Estimated by a model fitted to DFT

compound; functional; remark; ideal work of separation [J/m²]
NdHg(100)/HfB₁₂(100) stack; ML-estimated r2SCAN+rVV10; -; 3.91
Nb₃B₄(001)/Ta₂B(101) stack; ML-estimated r2SCAN+rVV10; -; 5.03
LuNiSb(110)/K₂Se₃(100) stack; ML-estimated r2SCAN+rVV10; -; 1.98
MnS(100)/KF(100) stack; ML-estimated r2SCAN+rVV10; -; 0.68
Mg(0001)/Ni₃Se₂(112̄0) stack; ML-estimated r2SCAN+rVV10; -; 2.38
Ta(100)/BaS(100) stack; ML-estimated r2SCAN+rVV10; this method failed a lab check: work of separation; 1.09
Ir₂Si(001)/RbHoS₂(0001) stack; ML-estimated r2SCAN+rVV10; this method failed a lab check: work of separation; 0.39
CsBr(100)/SrS(100) stack; ML-estimated r2SCAN+rVV10; -; 0.29
Hf₂Si(211)/Cu(110) stack; ML-estimated r2SCAN+rVV10; -; 3.53
P63/mmc Co(10-10) on I41md NbP(001); ML-estimated r2SCAN+rVV10; -; 4.29
P63/mcm Ti5Si3(10-10) on Imm2 Cu2GeTe3(010); ML-estimated r2SCAN+rVV10; -; 2.21
CuBr(100)/cubic C(100) stack; ML-estimated r2SCAN+rVV10; -; 2